# Values estimated by a neural network for real and hypothetical materials (not first-principles results)

monoclinic Sc$_{5}$Al$_{4}$ [C2/m] / ML-r2SCAN meta-GGA / elastic modulus c$_{11}$: 137 GPa
trigonal CoAl$_{2}$Si$_{2}$ [P$\bar{3}$m1] / ML-r2SCAN meta-GGA / elastic modulus c$_{11}$: 210 GPa
SrPd3As8 [R-3] / ML-r2SCAN meta-GGA / elastic modulus c$_{11}$: 149 GPa
monoclinic SrAgSbS$_{3}$ [P2$_{1}$/m] / ML-r2SCAN+rVV10 / elastic modulus c$_{11}$: 72 GPa
rhombohedral O$_{3}$ScTe$_{3}$ [R$\bar{3}$] / ML-r2SCAN meta-GGA / elastic modulus c$_{11}$: 88 GPa
BaMnAuP [P4/nmm] / ML-r2SCAN meta-GGA / elastic modulus c$_{11}$: 103 GPa
rhombohedral Nb$_{4}$Rh$_{9}$Si$_{5}$ [R$\bar{3}$m] / ML-r2SCAN meta-GGA / elastic modulus c$_{11}$: 399 GPa
Zr12AlTe3 [P4/mmm] / ML-r2SCAN meta-GGA / elastic modulus c$_{11}$: 136 GPa
KLiP2O6 [C2/c] / ML-r2SCAN meta-GGA / elastic modulus c$_{11}$: 57 GPa
RuSiTe [P21/c] / ML-r2SCAN+rVV10 / elastic modulus c$_{11}$: 255 GPa
monoclinic V$_{6}$Mo$_{2}$Mn [C2/m] / ML-r2SCAN meta-GGA / elastic modulus c$_{11}$: 285 GPa
tetragonal YMnGa$_{2}$Ge [P4/mmm] / ML-r2SCAN meta-GGA / elastic modulus c$_{11}$: 150 GPa
Y3Zn12In3Ag4 [C2/m] / ML-r2SCAN meta-GGA / elastic modulus c$_{11}$: 135 GPa
orthorhombic Sr$_{4}$Ag$_{3}$Ga [Pmm2] / ML-r2SCAN meta-GGA / elastic modulus c$_{11}$: 42 GPa
rhombohedral Ba$_{5}$Al$_{9}$ [R$\bar{3}$m] / ML-r2SCAN meta-GGA / elastic modulus c$_{11}$: 78 GPa
SrYPt2 [P21/m] / ML-r2SCAN meta-GGA / elastic modulus c$_{11}$: 117 GPa
monoclinic Ca$_{4}$HoGa$_{5}$Ag$_{13}$Pd$_{4}$ [Pm] / ML-r2SCAN meta-GGA / elastic modulus c$_{11}$: 116 GPa
tetragonal HgGa$_{2}$Te$_{4}$ [I$\bar{4}$] / ML-r2SCAN+rVV10 / elastic modulus c$_{11}$: 50 GPa
monoclinic AsF$_{5}$ [C2/c] / ML-r2SCAN+rVV10 / elastic modulus c$_{11}$: 38 GPa
cubic Pt$_{3}$In [Pm$\bar{3}$m] / ML-r2SCAN meta-GGA / elastic modulus c$_{11}$: 276 GPa
cubic CuNb$_{4}$S$_{8}$ [F$\bar{4}$3m] / ML-r2SCAN meta-GGA / elastic modulus c$_{11}$: 134 GPa
cubic AlIrO [F$\bar{4}$3m] / ML-r2SCAN meta-GGA / elastic modulus c$_{11}$: 319 GPa
orthorhombic Y$_{2}$MnSi$_{3}$ [Fmmm] / ML-r2SCAN meta-GGA / elastic modulus c$_{11}$: 202 GPa
hexagonal Ba$_{2}$Ca$_{3}$Mg$_{5}$Sn [P$\bar{6}$m2] / ML-r2SCAN meta-GGA / elastic modulus c$_{11}$: 42 GPa
Ba4Mg3Zn [P4/mmm] / ML-r2SCAN meta-GGA / elastic modulus c$_{11}$: 28 GPa
tetragonal BaAgIn$_{2}$Sn [I4mm] / ML-r2SCAN meta-GGA / elastic modulus c$_{11}$: 72 GPa
Ba2Hf2Zn3Rh4Au [R-3m] / ML-r2SCAN meta-GGA / elastic modulus c$_{11}$: 151 GPa
hexagonal Ba$_{2}$CuGa [P6$_{3}$/mmc] / ML-r2SCAN+rVV10 / elastic modulus c$_{11}$: 36 GPa
Sr2NaO2F [R-3m] / ML-r2SCAN meta-GGA / elastic modulus c$_{11}$: 136 GPa
Ba3Sr12Pb2Se17 [I-43m] / ML-r2SCAN+rVV10 / elastic modulus c$_{11}$: 89 GPa
tetragonal Ti$_{2}$RhPt [P4/mmm] / ML-r2SCAN meta-GGA / elastic modulus c$_{11}$: 346 GPa
tetragonal Ga$_{2}$TiSb [P$\bar{4}$m2] / ML-r2SCAN+rVV10 / elastic modulus c$_{11}$: 157 GPa